ML-r2SCAN gives amorphous silicon aluminum oxynitride (Al/(Si+Al) = 0.36, N/(N+O) = 0.11) (remark: a learned potential made the glass) an E_form of -2.7 eV per atom.

ML-r²SCAN+D3 gives amorphous Si21Bi9Se56Te14 (remark: a learned potential made the glass) an E_form of -0.3 eV per atom.

ML-r2SCAN predicts that amorphous Al0.45Si0.42Mg0.13O1.645 (remark: a learned potential made the glass) has an E_form of -3.0 eV per atom.

ML-r²SCAN+D3 predicts that amorphous Si0.13S0.87 (remark: a learned potential made the glass) has an E_form of -0.2 eV per atom.

ML-r²SCAN+D3 gives amorphous Ge46Si18Sb4Te20S12 (remark: a learned potential made the glass) an E_form of 0.0 eV per atom.

ML-r2SCAN predicts that amorphous silicon scandium oxynitride (Sc/(Si+Sc) = 0.05, N/(N+O) = 0.14) (remark: a learned potential made the glass) has an E_form of -2.6 eV per atom.

ML-r2SCAN gives amorphous As54Mg46 oxynitride with 39% N (remark: a learned potential made the glass) an E_form of -1.7 eV per atom.

ML-r2SCAN predicts that a-Si0.5La0.4Mg0.1Ox (remark: a learned potential made the glass) has an E_form of -3.3 eV per atom.

ML-r²SCAN+D3 predicts that amorphous Sc0.19As0.08Sb0.36Se0.37 (remark: a learned potential made the glass) has an E_form of -0.5 eV per atom.

ML-r2SCAN gives amorphous Al0.55Si0.23Sc0.22O1.615 (remark: a learned potential made the glass) an E_form of -3.2 eV per atom.

ML-r2SCAN gives amorphous silicon lanthanum aluminum oxynitride (La/(Si+La+Al) = 0.32, Al/(Si+La+Al) = 0.18, N/(N+O) = 0.4) (remark: a learned potential made the glass) an E_form of -2.5 eV per atom.

ML-r2SCAN predicts that amorphous gallium scandium yttrium oxynitride (Sc/(Ga+Sc+Y) = 0.39, Y/(Ga+Sc+Y) = 0.21, N/(N+O) = 0.25) (remark: a learned potential made the glass) has an E_form of -2.5 eV per atom.

ML-r2SCAN predicts that a-Si0.55Y0.45Ox (remark: a learned potential made the glass) has an E_form of -3.3 eV per atom.

ML-r2SCAN gives amorphous gallium aluminum oxynitride (Al/(Ga+Al) = 0.24, N/(N+O) = 0.32) (remark: a learned potential made the glass) an E_form of -1.9 eV per atom.

ML-r2SCAN predicts that amorphous Mg58Si28Ta8Al6 oxide (remark: a learned potential made the glass) has an E_form of -2.9 eV per atom.

ML-r²SCAN+D3 predicts that amorphous As44Ta6Ge38S12 (remark: a learned potential made the glass) has an E_form of -0.1 eV per atom.

ML-r2SCAN gives amorphous silicon magnesium yttrium oxynitride (Mg/(Si+Mg+Y) = 0.37, Y/(Si+Mg+Y) = 0.12, N/(N+O) = 0.36) (remark: a learned potential made the glass) an E_form of -2.3 eV per atom.

ML-r2SCAN gives amorphous Al0.48Y0.3Ti0.22O1.61 (remark: a learned potential made the glass) an E_form of -3.3 eV per atom.

ML-r2SCAN predicts that amorphous Sr42Se39Ta19 oxynitride with 37% N (remark: a learned potential made the glass) has an E_form of -2.0 eV per atom.

ML-r²SCAN+D3 predicts that amorphous Ge0.18Sb0.45Se0.2S0.17 (remark: a learned potential made the glass) has an E_form of -0.1 eV per atom.

ML-r²SCAN+D3 predicts that amorphous Ge0.21Te0.71Se0.08 (remark: a learned potential made the glass) has an E_form of 0.1 eV per atom.

ML-r2SCAN predicts that amorphous aluminum silicon tantalum oxynitride (Si/(Al+Si+Ta) = 0.32, Ta/(Al+Si+Ta) = 0.26, N/(N+O) = 0.05) (remark: a learned potential made the glass) has an E_form of -2.9 eV per atom.

ML-r2SCAN predicts that amorphous La54Sb46 oxide (remark: a learned potential made the glass) has an E_form of -2.7 eV per atom.

ML-r²SCAN+D3 predicts that amorphous As0.14Te0.86 (remark: a learned potential made the glass) has an E_form of 0.1 eV per atom.

ML-r²SCAN+D3 gives amorphous Ga0.14Ge0.09Te0.77 (remark: a learned potential made the glass) an E_form of 0.0 eV per atom.

ML-r2SCAN gives amorphous Si0.59Mg0.23Ti0.18O1.77 (remark: a learned potential made the glass) an E_form of -3.0 eV per atom.

ML-r2SCAN predicts that amorphous Si85Y9Mg6 oxynitride with 38% N (remark: a learned potential made the glass) has an E_form of -2.2 eV per atom.

ML-r²SCAN+D3 gives amorphous Ge0.16As0.12Sb0.06Te0.66 (remark: a learned potential made the glass) an E_form of 0.1 eV per atom.

ML-r2SCAN gives amorphous silicon tantalum yttrium oxynitride (Ta/(Si+Ta+Y) = 0.11, Y/(Si+Ta+Y) = 0.09, N/(N+O) = 0.18) (remark: a learned potential made the glass) an E_form of -2.6 eV per atom.

ML-r2SCAN predicts that amorphous Si0.76Ti0.1Y0.08La0.06O1.93 (remark: a learned potential made the glass) has an E_form of -3.1 eV per atom.

ML-r2SCAN predicts that amorphous Si0.68Ti0.24Mg0.08O1.92 (remark: a learned potential made the glass) has an E_form of -2.9 eV per atom.

ML-r²SCAN+D3 gives amorphous Ge27As12Se61 (remark: a learned potential made the glass) an E_form of -0.1 eV per atom.